Learned estimates of DFT results for possibly hypothetical materials

triclinic Mo₆InO₈ (space group P1̄), neutral oxygen monovacancy, O-rich limit by ML-r²SCAN -> formation energy 4.3 eV
hexagonal BiGaZr₅ (space group P6₃/mmc), neutral zirconium monovacancy, Zr-rich limit by ML-r²SCAN -> formation energy 1.6 eV
Ce2Te2MoSeO12 (space group P63), neutral O vacancy, O-rich by ML-r2SCAN+rVV10 -> formation energy 2.1 eV
trigonal Ga₂CaSe₄ (space group P3̄m1), neutral calcium monovacancy, Ca-rich limit by ML-r2SCAN+rVV10 -> formation energy 5.8 eV
monoclinic AcCa₂SbO₆ (space group Pc), neutral oxygen monovacancy, O-rich limit by ML-r²SCAN -> formation energy 4.6 eV
trigonal Zr₆ScZnLi₁₃N₁₄ (space group P3), neutral nitrogen monovacancy, N-rich limit by ML-r²SCAN -> formation energy 4.1 eV
Ti6Ge21W3N38 (space group C2/c), neutral Ti vacancy, Ti-rich by ML-r²SCAN -> formation energy 5.6 eV
monoclinic PdBi₃Te₂ (space group C2/c), neutral bismuth monovacancy, Bi-rich limit by ML-r2SCAN+rVV10 -> formation energy 0.3 eV
cubic ordered Ge₀.₇₅Sn₀.₂₅Te (space group Pm3̄m), neutral tellurium monovacancy, Te-rich limit by ML-r2SCAN+rVV10 -> formation energy 1.9 eV
tetragonal Y₄GeO₃ (space group I4/mmm), neutral yttrium monovacancy, Y-rich limit by ML-r²SCAN -> formation energy 0.5 eV
monoclinic La₃V₄Th₂C₃ (space group C2/c), neutral carbon monovacancy, C-rich limit by ML-r²SCAN -> formation energy 2.3 eV
cubic RuSrO₃ (space group Pm3̄m), neutral oxygen monovacancy, O-rich limit by ML-r²SCAN -> formation energy 3.6 eV